Estimates from a network trained on simulations for known or invented materials (not simulated directly)

Calculations on the Ir-Pt-Pd compound Ir2PtPd (#139) with ML-r²SCAN yield an elastic constant C66 of 164.1 GPa. Calculations on the silver calcium bismuth oxide Ag3Ca2BiO6 (#70) (T/K = 300) with ML-r²SCAN yield a thermal diffusivity due to phonons of 1.88 mm²/s. With ML-r2SCAN+rVV10 shifted to the HSE06 gap, we obtain for Ba2Zn4Ge3Se10 (#63) a double refraction for 589 nm light of 0.187. Calculations on the Y-Pt-Au compound YPt2Au4 (#139) with ML-r²SCAN yield a width of the photon-energy range with hyperbolic dispersion of 0.000 eV.